Formula & Symmetry & System & Method & Remark & Result \\
\hline
Ti₀.₄₃Ca₀.₃₈Zr₀.₁₉ metallic glass & - & - & ML-r2SCAN & a learned potential made the glass & mass density 3.18 g/cm^3 \\
CaBi2 & P21/m & - & ML-PBEsol + SOC & - & room-temperature resistivity 94 uOhm cm \\
Co₅Ru₃ & Cmmm & - & ML-r2SCAN & - & shear modulus G 103 GPa \\
CsHf4O7N & C2/c & Al on Hf's site & ML-HSE06 & further charges may be stable & acceptor ionization energy (0/-) 1.04 eV \\